# ML estimates for materials that may not exist

With ML-hybrid DFT (HSE06), we obtain for a magnesium-on-scandium antisite defect in ScAuMgO₃ [R3̄m] (remark: further charges may be stable) an acceptor ionization energy (0/1-) of 0.1 eV.
Calculations on Au₂SrCaSb₂ [P6₃/mmc] with ML-r2SCAN+rVV10 yield a bulk elastic modulus of 57 GPa.
Calculations on Mo(110) on LaInO3(001) (orthorhombic perovskite structure) with ML-r2SCAN+rVV10 (remark: this method failed a lab check) yield an interfacial cleavage energy of 2.8 J/m2.
With ML-DFT (r2SCAN), we obtain for a-HfO₂ with a Sc₃Ir metal gate, interfacial oxygen 4.5 nm⁻² (remark: a learned potential made the glass) a work of separation with slabs frozen at the interface geometry of 3.9 J/m2.
Calculations on Fe₃VTa₂ [R3̄m] with ML-DFT (r2SCAN) yield a modulus of elasticity in shear of 99 GPa.
Calculations on a-ZrO₂ with a crystalline Mo₃W metal gate with ML-DFT (r2SCAN) (remark: a learned potential made the glass) yield a work of separation with slabs frozen at the interface geometry of 2.7 J/m2.
With ML-DFT (r2SCAN), we obtain for Cr2Mg9Zn [P4/mmm] a predicted band gap of 0.0 eV.
Calculations on C₁₃H₁₅Cl₂NO(101) surface [P2₁] (from the bulk band edges) with ML-r2SCAN+rVV10 yield a VBM depth below vacuum of 5.9 eV.
With ML-DFT (r2SCAN), we obtain for Ta₈BiY₇O₈N₁₆(110) surface [Fmm2] a surface energy γ of 1.6 J/m2.
With ML-r2SCAN+rVV10, we obtain for amorphous In56Sn26Al18 oxide (remark: a learned potential made the glass) a Young's modulus (Y) of 118 GPa.
With ML-r2SCAN+rVV10, we obtain for the (010) surface of SnAsO3F [P21/c] a VBM depth below vacuum of 6.5 eV.
With ML-r2SCAN+rVV10, we obtain for Ir(111) on Hf-ended HfB2(0001) (aluminium diboride structure) (remark: this method failed a lab check) an interfacial cleavage energy of 6.3 J/m2.